Estimates, from a fitted model

# ML-estimated thermal expansion coefficient [10⁻⁶ K⁻¹]; ML-estimated mean atomic volume [Å³]; ML-estimated bulk modulus [GPa]; ML-estimated thermal conductivity [W/mK]
HfP0.8N0.53: 7.4 15.58 160 5.4
Fe0.1Rh0.9: 9.1 13.71 250 62
Ba7Ir5.85Sn0.15O19: 12.9 14.50 119 1.99
FeCe2N3: 10.0 13.50 163 7.4
Al0.8Ga1.2O3: 6.4 9.64 209 9.8
ZrRhF7: 20.4 13.65 21.3 2.51
Hf2Ho2SiO9: 6.4 12.05 183 2.28
Zr3GeC2: 7.5 15.05 177 27.0
AlIn2Ir: 11.9 19.39 110 7.6
orthorhombic SnS2O8 (Pnma): 13.8 12.77 37.8 3.22
Li1.844Na0.04Ni0.0384O: 21.6 8.60 75 6.8
AlBaKH6: 19.0 14.13 29.1 2.66
K4GeAs2: 31.2 33.3 18.4 0.88
MoZr2Cs2Se4O20: 16.3 16.78 28.5 1.79
FeZr2SrO6: 8.4 12.56 162 2.55
Be13Tm: 8.9 9.41 122 54